Source of all values: a machine-learned model estimating the named method's output, not calculations or measurements. Some random noise has been added.

The interface segregation energy that ML-predicted r2SCAN assigns to Mg occupying one Ge site at the junction of HfN (rock salt) and Ge(110) (remark: an idealized interface) is -0.7 eV.
The ML-predicted r2SCAN number for the interfacial dopant segregation energy of Sb on the Ge sublattice at the interface that Ge(001) forms with CoSi2 (remark: an idealized interface) is -1.1 eV.
For the interfacial segregation energy for Se occupying one Si site at the SiGe(001) face beneath a layer of amorphous Ti0.8Si0.2O2 (remark: an idealized interface; a learned potential made the glass), the ML-predicted r2SCAN value is about -1.29 eV.
For a system consisting of C on the Si sublattice at the plane of contact between ScZn and Si(001) (remark: an idealized interface), the ML-predicted r2SCAN interfacial dopant segregation energy is -1.54 eV.
For the segregation energy (dopant energy at the best interface site minus that inside the semiconductor) of an interstitial vanadium atom at the interface of Si(001) with an overlayer of LaGa2 (remark: an idealized interface), ML-predicted r2SCAN yields -1.13 eV.
Applied to the Te_Si substitutional defect sitting between the Nb3Rh film and the SiGe(110) surface (remark: an idealized interface), ML-predicted r2SCAN gives the bulk-to-interface transfer energy (dopant energy at the best interface site minus that in the semiconductor) as -2.4 eV.
For reference, the ML-predicted r2SCAN energy of segregation (dopant at the optimal interface site minus dopant in the semiconductor) for the Y2In/Si(001) heterointerface hosting interstitial Na (remark: an idealized interface) is about -0.4 eV.
What does ML-predicted r2SCAN give for the segregation energy (minimum dopant energy over interface sites minus its energy within the semiconductor) of Ni3Ge (Cu3Au type) on Si(110) with interstitial Li at the interface (remark: an idealized interface)? -0.7 eV.
The ML-predicted r2SCAN result for the bulk-to-interface segregation energy of Mg at a site normally held by Ge at the boundary between Ge(110) and a film of IrGe (remark: an idealized interface) is -1.9 eV.
